The (211) face of Cr16 Ni7 Zr6 (space group Fm3̄m) was studied in ML-r2SCAN, where its specific surface energy equals 2.23 J m⁻².
the Ge–Ge₀.₄₆₈₇₅Si₀.₅₃₁₂₅ heterointerface, pseudomorphic on GaAs(110) was studied in ML-HSE06 + SOC (remark: this method failed a lab check), where its electron barrier from Ge into Si₀.₅₃₁₂₅Ge₀.₄₆₈₇₅ equals -0.16 eV.
Within ML-r²SCAN+rVV10, amorphous Hf–P–O (29.9 at.% Hf, 3 at.% P and 67.2 at.% O) (remark: a learned potential made the glass) is found to have an energy of formation of -3.62 eV/atom.
Within ML-r2SCAN, Cu9 Ga8 Rh1 (space group R3̄m) is found to have a modulus of rigidity of 38.5 GPa.